Estimates from a network trained on simulations for known or invented materials (not calculations):

With ML-r2SCAN, we obtain for triclinic C13H13O5PW (P-1) a static dielectric constant of 4.02.

With ML-r2SCAN+rVV10 with HSE06 band edges, we obtain for γ-AgI(110) grown on rock-salt MgO(100), coincidence cell 2 a valence offset (film less substrate) of 0.43 eV.

With ML-r2SCAN, quasi-harmonic to first order, we obtain for monoclinic LiCa3ZnP3O12 (Cc) a mean linear thermal expansion at 300 K by r2SCAN of 10.4 10⁻⁶/K.

With ML-r2SCAN, we obtain for BeInGaO4 (Pnma) a bulk modulus of 193 GPa.

Calculations on the Zn0.6875Cd0.3125S0.8125Te0.1875–ZnSe0.75S0.25 heterointerface on a (001) InP substrate with ML-HSE06+SOC (remark: this method failed a lab check) yield an electron barrier from the first layer into the second of 0.18 eV.

Calculations on monoclinic Tl2CaSiTeSe3 (Cm) with ML-r2SCAN yield a mean lattice thermal conductivity with one isotope of each element at 300 K by the Boltzmann equation in r2SCAN of 0.35 W/(m K).

Calculations on the (010) surface of Sc5TiPt6 (Cmmm) with ML-r2SCAN yield a work function of 3.64 eV.

With ML-r2SCAN+rVV10, we obtain for ε-Cu15Si4(110) on top of chalcopyrite-type CuPN2(100) (remark: this method failed a lab check) a work of separation of 2.47 J/m².

With ML-r2SCAN, we obtain for a (101)-oriented surface of orthorhombic Pd2Cu2Mn2Ca (Fddd) a work function of 3.66 eV.

With ML-r2SCAN, we obtain for amorphous SiYAlTiOxNy (Si:Y:Al:Ti = 74:14:7:5, O:N = 95:5) (remark: a learned potential made the glass) a formation energy of -2.94 eV/atom.

Calculations on monoclinic Nb4Gd3O3 (Pm) with ML-r2SCANh yield a predicted band gap of 0.00 eV.

With ML-PBEsol, we obtain for a (112)-oriented surface of orthorhombic CuRh4Hf3 (Pmmm) a surface energy of 2.12 J/m².

With ML-r2SCAN+rVV10 with HSE06 band edges, we obtain for P63/mmc YSF(10-10) on I4/mmm Rb2CaH4(001) a valence offset (film less substrate) of -1.58 eV.

Calculations on orthorhombic Bi3Hg10Ag15Sc2Se30 (P2221) with ML-r2SCAN yield a formation energy of -0.31 eV per atom.

Calculations on rhombohedral Sc5AgS8 (R-3m) with ML-r2SCAN+rVV10 yield a bulk modulus of 72 GPa.

Calculations on Cs2SHfO6 (I4/m) with ML-r2SCAN yield a shear modulus of 43.6 GPa.

With ML-HSE06, we obtain for trigonal Sr2LaKB2Se6 (P-3) a predicted band gap of 2.87 eV.

Calculations on a solid solution of manganese in tungsten at a temperature of 700 K with ML-r2SCAN yield a free energy of segregation to grain boundaries of -0.64 eV.

Calculations on orthorhombic AlSr2SbS5 (Cmc21) with ML-r2SCAN+rVV10 yield a bulk modulus of 48.6 GPa.

With ML-r2SCAN, we obtain for triclinic ReZr15O32 (P1) (temperature: 300) a mean lattice thermal conductivity with one isotope of each element at 300 K by the Boltzmann equation in r2SCAN of 6.7 W/(m K).

Calculations on monoclinic NpCe2Mg3Sb6 (C2/m) with ML-r2SCAN yield an electron effective mass of 14.8 electron masses.

With ML-r2SCAN, we obtain for a (102)-oriented surface of tetragonal BeZnTe2 (I-42d) an ionization energy of 5.52 eV.

Calculations on ThGeO4 (I41/a) with ML-r2SCAN yield a formation energy of -3.00 eV per atom.

With ML-r2SCAN, we obtain for tetragonal AlRuSc6 (I4/mmm) a predicted band gap of 0.00 eV.